crystal, theory, remark, energy of formation ΔEf [eV atom⁻¹]
amorphous Ge41Sn21Se29Te9, ML-r2SCAN+rVV10, a learned potential made the glass, -0.08
amorphous As7Hf93, ML-r2SCAN+rVV10, a learned potential made the glass, -0.04
amorphous Y0.65Ti0.35O1.413N0.175, ML-r2SCAN+rVV10, a learned potential made the glass, -3.48
amorphous 70La2O3–16Ga2O3–14In2O3 (mol%), ML-r2SCAN+rVV10, a learned potential made the glass, -3.18
amorphous Al62Ti23Ir15 oxide, ML-r2SCAN+rVV10, a learned potential made the glass, -3.03
amorphous Te55Zn30La15 oxide, ML-r2SCAN+rVV10, a learned potential made the glass, -1.64
amorphous Ta42Ga38Y20 oxide, ML-r2SCAN+rVV10, a learned potential made the glass, -2.86
amorphous W79H7C14 at 2.114 g/cm³, ML-r2SCAN+rVV10, a learned potential made the glass, 0.46